Predictions of a model fitted to DFT for real and hypothetical materials (not first-principles results).

formula & symmetry & theory & remark & result \\
\hline
Tm2In & P63/mmc, no. 194 & ML-r2SCAN & - & elastic constant (C33) 116 GPa \\
nickel(111)/Zr-terminated zirconium tin carbide (0001) stack & - & ML-r2SCAN+rVV10 & this method failed a lab check & contact angle 18 degrees \\
GaCoSb2P2 & Pbca, no. 61 & ML-r2SCAN & - & vibrational free energy (298 K) -6 meV/atom \\
Sc4Pd3Ag & P4/mmm & ML-r2SCAN & - & interband ε2 (0.5 eV) 32.6 \\